Surrogate-model predictions

When AuI(001) covered by SrSe(100) is calculated with ML-r²SCAN+rVV10, the work of separation is 0.26 J/m².
We ran ML-r²SCAN+rVV10 on ZrS₂(0001) covered by In(101) (remark: this method failed a lab check: work of separation) and found that its work of separation is 0.54 J/m².
We ran ML-r²SCAN+rVV10 on BaSnO₃(100) covered by CoCr₂O₄(100) and found that its work of separation is 2.01 J/m².
We ran ML-r²SCAN+rVV10 on NiSi(001) covered by RuO₂(110) and found that its work of separation is 2.76 J/m².
We ran ML-r²SCAN+rVV10 on ZnGa₂O₄(100) covered by Cr(100) (remark: this method failed a lab check: work of separation) and found that its work of separation is 3.21 J/m².
We ran ML-r²SCAN+rVV10 on BaCO₃(100) covered by Cu₃Al(100) (remark: this method failed a lab check: work of separation) and found that its work of separation is 0.68 J/m².
When CoF₂(100) covered by LaCd(110) is calculated with ML-r²SCAN+rVV10 (remark: this method failed a lab check: work of separation), the work of separation is 2.3 J/m².
We ran ML-r²SCAN+rVV10 on GaSb(100) covered by NiSb(101̄1) (remark: this method failed a lab check: work of separation) and found that its work of separation is 1.71 J/m².
We ran ML-r²SCAN+rVV10 on Ir(001) on Ta₃N₅(110) (pseudobrookite type) (remark: this method failed its lab check) and found that its work of separation is 2.49 J/m².
When I-43d Sc4C3(110) on Pm-3m BaSnO3(110) is calculated with ML-r²SCAN+rVV10, the work of separation is 3.31 J/m².
When trigonal GeO₂(101̄1) covered by Al(110) is calculated with ML-r²SCAN+rVV10 (remark: this method failed a lab check: work of separation), the work of separation is 1.8 J/m².
We ran ML-r²SCAN+rVV10 on Pt₂Ge(101̄0) covered by Nb₂Se₃(101̄) and found that its work of separation is 1.08 J/m².
We ran ML-r²SCAN+rVV10 on AlInP₂(001) [zincblende (100)] covered by Fe₃O₄(100) (remark: this method failed a lab check: work of separation) and found that its work of separation is 1.24 J/m².
When Si(111) covered by V₆C₅(0001) is calculated with ML-r²SCAN+rVV10 (remark: this method failed a lab check: work of separation), the work of separation is 3.37 J/m².
We ran ML-r²SCAN+rVV10 on I41/amd Sn(110) on Fd-3m PrMg2(111) and found that its work of separation is 2.23 J/m².
We ran ML-r²SCAN+rVV10 on Ca₃BiN(100) covered by ZrC(100) (remark: this method failed a lab check: work of separation) and found that its work of separation is 1.44 J/m².
When Pm-3m CoAl(100) on Cmc21 Bi2GeO5(110) is calculated with ML-r²SCAN+rVV10 (remark: this method failed a lab check: work of separation), the work of separation is 2.84 J/m².
We ran ML-r²SCAN+rVV10 on AlGaAs₂(100) [zincblende (110)] covered by NaHoS₂(101̄4) and found that its work of separation is 0.67 J/m².
We ran ML-r²SCAN+rVV10 on Tm₂O₂S(0001) covered by NdB₆(111) (remark: this method failed a lab check: work of separation) and found that its work of separation is 1.48 J/m².
When PbSe(100) covered by Pd₁₃Te₃(100) is calculated with ML-r²SCAN+rVV10 (remark: this method failed a lab check: work of separation), the work of separation is 1.46 J/m².
When BeTe(100) covered by SrS(100) is calculated with ML-r²SCAN+rVV10, the work of separation is 0.72 J/m².
When P-31c Ti6O(0001) on Pm-3m PrB6(111) is calculated with ML-r²SCAN+rVV10, the work of separation is 3.79 J/m².
When NiS(101̄1) covered by CoSi₂(111) is calculated with ML-r²SCAN+rVV10, the work of separation is 1.97 J/m².
We ran ML-r²SCAN+rVV10 on TiSi₂(010) [Cmcm] covered by MnIr(110) and found that its work of separation is 4.23 J/m².